Machine-learning estimates, not calculations

With surrogate r2SCAN+rVV10, we obtain for a Fm-3m Ir (100)/Pm-3m TlCl (100) junction (remark: this method failed a lab check: work of separation) a separation work of 0.92 J/m2.
With surrogate r2SCAN+rVV10, we obtain for a Pbcn Mo2C (111)/P4_2/mnm IrO2 (100) junction a separation work of 4.2 J/m2.
With surrogate r2SCAN+rVV10, we obtain for Pm-3m ScPt(111) on Fm-3m Ca(100) a separation work of 2.44 J/m2.
With surrogate r2SCAN+rVV10, we obtain for P4/mmm TaRu(101) on Fd-3m LaRh2(110) a separation work of 4.1 J/m2.
With surrogate r2SCAN+rVV10, we obtain for Pnnm CuSe2(010) on Pa-3 PdAs2(100) a separation work of 0.76 J/m2.
With surrogate r2SCAN+rVV10, we obtain for an I4/mmm Mn2Au (110)/P6_222 TaGe2 (10-11) junction a separation work of 2.45 J/m2.
With surrogate r2SCAN+rVV10, we obtain for an I4/mcm Nb5Ge3 (110)/P-4m2 AlInAs2 (112) [zincblende (110)] junction (remark: this method failed a lab check: work of separation) a separation work of 2.17 J/m2.
With surrogate r2SCAN+rVV10, we obtain for a F-43m GaAs (111)B/P6_3mc PbI2 (0001) [4H polytype] junction a separation work of 0.2 J/m2.
Calculations on a Fm-3m NaCl (100)/C2/c Ta2O5 (110) junction with surrogate r2SCAN+rVV10 yield a separation work of 0.56 J/m2.
Calculations on P4/mmm SrNb4O6(001) on P4/nmm LaOBr(001) with surrogate r2SCAN+rVV10 (remark: this method failed a lab check: work of separation) yield a separation work of 0.84 J/m2.
Calculations on a F-43m ScPdSb (110)/P-43m Cu3VS4 (110) junction with surrogate r2SCAN+rVV10 yield a separation work of 1.39 J/m2.
With surrogate r2SCAN+rVV10, we obtain for a P4/mmm FePt (001)/P-3m1 CaMg2N2 (0001) junction (remark: this method failed a lab check: work of separation) a separation work of 1.26 J/m2.
With surrogate r2SCAN+rVV10, we obtain for a P6/mmm NdGa2 (10-11)/P4/nmm TaMoN (001) junction a separation work of 1.67 J/m2.
Calculations on a P4_2/mnm CrO2 (100)/Pm-3m VTc (100) junction with surrogate r2SCAN+rVV10 yield a separation work of 3.92 J/m2.
With surrogate r2SCAN+rVV10, we obtain for a Pm-3m VIr3 (110)/Pm-3m CsBr (110) junction (remark: this method failed a lab check: work of separation) a separation work of 0.68 J/m2.
With surrogate r2SCAN+rVV10, we obtain for P-6m2 ZrTe(10-10) on Pnma YScO3(100) (remark: this method failed a lab check: work of separation) a separation work of 0.43 J/m2.